Estimated by a model fitted to DFT

polar orthorhombic HfO2, interstitial Cr next to interstitial Fe by surrogate HSE06 → energy released by the reaction Cr_i(+1) + Fe_i(0) → Cr_i–Fe_i(+1) 0.46 eV
4H-SiC, complex of bromine on the silicon site and chlorine substituting for carbon by ML-estimated HSE06 → binding energy with pair and constituents neutral 2.77 eV
α-Al2O3, Sn on the Al site paired with a Cu interstitial by estimated HSE06 → pair binding energy at total charge -2 0.82 eV